Neural-network predictions for known or invented materials (not first-principles results).

La₃AgSnS₇ [#173], thulium on the lanthanum site (TmLa); ML-r2SCAN+rVV10 with HSE06 band edges (remark: further charges may be stable; 4f levels left out); acceptor ionization energy (0/−) 2.7 eV